Properties predicted by machine learning for known or invented materials (not simulated directly).

Task: estimate the ML-r²SCAN+U result for the (010) surface of CsKMnNiO4 (P-1).
Answer: scalar surface stress ½ Tr f (positive if tensile) 0.3 N/m